Estimated by a model fitted to DFT

cubic Cr(110)/tetragonal PrOBr(001) stack | estimated r2SCAN+rVV10 (remark: this method failed a lab check: work of separation) | separation work 0.61 J/m^2
tetragonal Ta3B2(110)/rhombohedral PdCoO2(0001) stack | estimated r2SCAN+rVV10 | separation work 5.72 J/m^2
cubic TbZn(110)/cubic ZrRh3(110) stack | estimated r2SCAN+rVV10 | separation work 4 J/m^2
orthorhombic HfTe5(010)/cubic SnTe(111) stack | estimated r2SCAN+rVV10 (remark: this method failed a lab check: work of separation) | separation work 0.27 J/m^2
tetragonal Pa(110)/orthorhombic MgGeN2(010) stack | estimated r2SCAN+rVV10 (remark: this method failed a lab check: work of separation) | separation work 3.43 J/m^2
P-31c Ti3O(0001) on C2/m Ta2Te3(20-1) | estimated r2SCAN+rVV10 | separation work 1.98 J/m^2
P-3m1 ZrS2(0001) on P41212 SiO2(101) | estimated r2SCAN+rVV10 | separation work 1.32 J/m^2
CaCO3(10−14) (calcite structure)–Al(111) interface | estimated r2SCAN+rVV10 (remark: this method failed a lab check: a work of adhesion's change between two substrates) | ideal work of separation (W_sep) 0.58 J/m^2
P-3m1 Co2AlSi2(11-20) on Pnnm PtGe2(101) | estimated r2SCAN+rVV10 | separation work 2.42 J/m^2
I4/mmm TiH2(101) on I4/mcm CoSn2(100) | estimated r2SCAN+rVV10 | separation work 1.43 J/m^2
trigonal Ba5Ta4O15(0001)/hexagonal CdBr2(0001) stack | estimated r2SCAN+rVV10 | separation work 0.26 J/m^2
trigonal Ti3O(10-11)/tetragonal BaO2(110) stack | estimated r2SCAN+rVV10 (remark: this method failed a lab check: work of separation) | separation work 5.96 J/m^2